Values estimated by a neural network for real and hypothetical materials (not simulated directly):

ML-r2SCAN+rVV10 run on monolayer GaSe/NiSi₂(110) finished: W_ad (unrelaxed) = 0.33 J/m2
ML-r2SCAN+rVV10 run on monolayer h-BN/NiSi₂(110) finished: W_ad (unrelaxed) = 0.32 J/m2